Approximate values from a learned model for real and hypothetical materials (not calculations).

Formula, Theory, Interfacial energy [J m-2]
ScPd on Cd2SeTe(110), ML-r2SCAN, -0.32
scandium arsenide on aluminum nitride (10-10), ML-r2SCAN, 2.12
MoAl5 on germanium(110), ML-r2SCAN, 1.07
ZrPd3 on GaN(0001), ML-r2SCAN, 1.54
pentatitanium trisilicide on aluminum nitride (000-1), ML-r2SCAN, 2.38
FeGe on Si(001), ML-r2SCAN, 1.55
Ta5Si3 on ZnTe(110), ML-r2SCAN, 1.59
cobalt aluminide on gallium phosphide (001), ML-r2SCAN, 1.29
Cu2As on Ga2AsSb(001), ML-r2SCAN, 0.39
CaAl2 on AlN(000-1), ML-r2SCAN, 1.56
HfGe on InAlP2(001), ML-r2SCAN, 0.37
"PtGa2 on silicon(001), with interfacial S", ML-r2SCAN, 0.64
ZrNi2Ga on zinc telluride (001), ML-r2SCAN, 0.38
K on ZnSe(001), ML-r2SCAN, -1.94
tungsten diphosphide on cadmium selenide (10-10), ML-r2SCAN, 1.55
yttrium monosilicide on aluminum antimonide (110), ML-r2SCAN, 0.24